Estimates for ideal, clean interfaces

## Im-3m Na(111) on Fm-3m HfO2(111)
ML-predicted r²SCAN+rVV10 results
remark: this method failed a lab check: work of separation
work per unit area to separate the interface into two free surfaces: 0.62 J/m^2